Estimates, from a fitted model

For each compound: ML-estimated Debye temperature θ_D [K]; ML-estimated bulk modulus B [GPa]
TlCl<sub>3</sub> = 123 13
LaCo<sub>5</sub>P<sub>3</sub> = 454 160
Yb<sub>11</sub>Zr<sub>4</sub>S<sub>22</sub> = 280 74
DyNi4B = 414 160
CeAl<sub>3</sub>Fe = 363 90
Mn<sub>3</sub>P<sub>4</sub>H<sub>12</sub>S<sub>2</sub>O<sub>16</sub> (P2<sub>1</sub>/c, no. 14) = 394 42
HfRu<sub>3</sub>C<sub>2</sub> = 477 280
Mg<sub>2</sub>Os<sub>2</sub>O<sub>7</sub> = 540 180
NaCo2S2 = 304 53
half-Heusler ZrSbRu = 280 150
Sm<sub>6</sub>RuSb<sub>2</sub> = 204 59
ordered Na<sub>0.25</sub>K<sub>0.75</sub>SbO<sub>3</sub> = 403 80
Sr<sub>0.06</sub>Ba<sub>0.94</sub>Si<sub>3</sub>Pt = 353 90
K<sub>2</sub>CoS<sub>2</sub> = 234 27
Sn<sub>2</sub>PdPt (P6<sub>3</sub>/mmc, no. 194) = 231 130
Zr5Ge2.4Ru0.6 (P63/mcm) = 317 120
HoAsPt (P6<sub>3</sub>/mmc, no. 194) = 246 120
TlAs<sub>2</sub> = 152 34
Ca2Pr2Co(SeO)2 (I4/mmm) = 263 72
Mn<sub>2</sub>AgSe<sub>4</sub> = 181 57
Sc<sub>3</sub>Pt<sub>2</sub>Ge<sub>6</sub> = 311 130
TeF = 175 22
Tm<sub>2</sub>InPd<sub>2</sub> = 214 90
Li7MgAs3 = 451 35
CsSn<sub>2</sub>O<sub>2</sub> = 195 25
Ta<sub>4</sub>Rh<sub>3</sub>Te<sub>16</sub> = 165 42
NdNiSi<sub>3</sub> (I4mm, no. 107) = 445 110
CeTi<sub>4</sub>In<sub>8</sub> = 271 80
Ti4Co2N = 451 200
Ca<sub>2</sub>Mn<sub>2</sub>CuP<sub>2</sub>O<sub>2</sub> = 352 80
ZnGeAg2Sb2 = 189 62
FeNbPTi = 497 190